Values estimated by a neural network for real and hypothetical materials (not calculations)

Calculations on Sc3Ag3Sn4Se10S [Pnma] with ML-r2SCAN and PBEsol+U yield a reflectance below the gap of 0.327.

Calculations on TaTi4CrMoO12 [P42nm] with ML-r2SCAN+U and HSE06 yield a reflectance below the gap of 0.184.

Calculations on Ca2InRh3O8 [R3m] with ML-HSE06 yield a reflectance below the gap of 0.141.

With ML-HSE06, we obtain for La7FeIrW3O24 [P21] a reflectance below the gap of 0.142.

Calculations on Ca3La4HfMgO12 [P-1] with ML-HSE06 yield a reflectance below the gap of 0.106.

With ML-r2SCAN, we obtain for SrTlSiH [P3m1] a reflectance below the gap of 0.355.

With ML-r2SCAN, we obtain for GaBP2 [P-4m2] a reflectance below the gap of 0.267.

With ML-r2SCAN+U and HSE06, we obtain for Co2(OH)3Cl [Cmcm] a reflectance below the gap of 0.076.

Calculations on C3H5AgOS2 [P21/c] with ML-HSE06 yield a reflectance below the gap of 0.097.

Calculations on Sr2AsI [R-3m] with ML-r2SCAN and r2SCAN+rVV10 yield a reflectance below the gap of 0.156.

Calculations on Zn2AsIO7 [Cmc21] with ML-r2SCAN yield a reflectance below the gap of 0.105.

With ML-HSE06, we obtain for Sr2YAg5S6 [C2/m] a reflectance below the gap of 0.176.